Values estimated by a neural network:

Compound & Space group & Case & Theory & Remark & Result \\
\hline
Cl6 Co1 In1 Rb1 & C2/c & - & ML-r2SCAN+U & - & estimated band gap 3.34 eV \\
Ir1 Ni1 O6 Sr3 & R$\bar{3}$c & - & ML-hybrid DFT (HSE06) & - & electron effective mass 4.9 m0 \\
Al1 Au8 In3 Mg9 Ni3 & P$\bar{6}$2m & (11$\bar{2}$1)-oriented surface & ML-DFT (r2SCAN) & - & surface energy 0.95 J m⁻² \\
Si0.75Ge0.25/In0.0625Al0.25Ga0.6875As on Si0.625Ge0.375(001) & - & - & ML-HSE06 with spin–orbit coupling & this method failed a lab check & conduction band offset E$_c$(In$_{0.0625}$Al$_{0.25}$Ga$_{0.6875}$As) − E$_c$(Si$_{0.75}$Ge$_{0.25}$) 0.41 eV \\
RhGa/ZnO(0001) interface & - & - & ML-DFT (r2SCAN) & - & areal energy density of the interface 1.48 J m⁻² \\
La3 Ni1 Pd11 Y1 & Fmm2 & - & ML-DFT (r2SCAN) & - & compression modulus 121 GPa \\
Al1 La2 S6 Sc1 & P2$_1$/c & (111)-oriented surface & ML-r2SCAN+rVV10 & - & ionization potential (IP) 6.17 eV \\
Cr3 O21 P5 Rh3 & P$\bar{1}$ & - & ML-r2SCAN+U & - & effective hole mass 8.3 m0 \\